Estimated by a model fitted to DFT

surrogate HSE gives the Na-O pair (Na_Ce–Oᵢ) in ceria (CeO₂) an E_b (energy released on pairing) for Na_Ce[-3] + Oᵢ[-2] → (Na_Ce–Oᵢ)[-5] of -0.34 eV.
ML-HSE gives Brᵢ diffusion in fluorite-type CaF₂ (space group #225) (q = +1) a migration barrier of 1.17 eV.
surrogate HSE gives the Cl-O pair (Clᵢ–Oᵢ) in Ge-I an E_b (energy released on pairing) for p-type limit, E_F = E_v of 0.62 eV.
ML-predicted HSE gives Ruᵢ diffusion in zinc-blende GaP (space group #216) (q = +1) a migration barrier of 1 eV.
surrogate HSE predicts that the Cd-vacancy pair (Cd_Sc–V_O) in C-type Sc₂O₃ (remark: shallow levels aren't counted) has a trap level E_t − E_v (+1/0) of 3.78 eV.
estimated r²SCAN gives Au migration by the interstitial mechanism in Al2O3 (space group C2/m) (θ-phase, charge +3) a migration barrier of 1.19 eV.
estimated HSE predicts that the vacancy-Li pair (V_Si–Liᵢ) in 3C-SiC (space group #216) has an E_b (energy released on pairing) for V_Si[-1] + Liᵢ[+1] → (V_Si–Liᵢ)[0] of 2 eV.
ML-estimated HSE predicts that the Ga-Re pair (Ga_B–Re_B) in c-BN (remark: shallow levels aren't counted) has a trap level E_t − E_v (-1/-2) of 5.51 eV.
surrogate HSE predicts that Sn on Si's site next to Sn on Si's site in β-Si3N4 (space group P63/m) has an E_b (energy released on pairing) for Sn_Si[-2] + Sn_Si[0] → (Sn_Si–Sn_Si)[-2] of 0.15 eV.
ML-estimated HSE predicts that O on Si's site next to interstitial H in zinc-blende SiGe (space group F-43m) (an ordered alloy) has an E_b (energy released on pairing) for O_Si[0] + Hᵢ[-1] → (O_Si–Hᵢ)[-1] of 1.34 eV.
surrogate HSE predicts that the Mn-Mn pair (Mnᵢ–Mnᵢ) in 2H-WS₂ has an E_b (energy released on pairing) for Mnᵢ[0] + Mnᵢ[0] → (Mnᵢ–Mnᵢ)[0] of 0.85 eV.
ML-predicted HSE predicts that Be on C's site next to interstitial vanadium (V, which isn't a vacancy) in C (space group Fd-3m) has an E_b (energy released on pairing) for Be_C[0] + vanadiumᵢ[+2] → (Be_C–vanadiumᵢ)[+2] of 4.41 eV.
estimated HSE gives the In-Sn pair (In_Al–Sn_La) in rhombohedral LaAlO₃ (space group #167) an E_b (energy released on pairing) for p-type limit, E_F = E_v of 0.21 eV.
ML-estimated HSE gives the Ga-Mg pair (Ga_Sn–Mg_Sn) in rutile SnO₂ an E_b (energy released on pairing) for p-type limit, E_F = E_v of 0.64 eV.
estimated HSE gives interstitial Ni next to interstitial O in zinc-blende ZnS (space group F-43m) (remark: shallow levels aren't counted) a trap level E_t − E_v (+2/+1) of 0.69 eV.
surrogate HSE predicts that the F-Cu pair (F_Te–Cuᵢ) in sphalerite-type CdTe has an E_b (energy released on pairing) for neutral defects of 0.89 eV.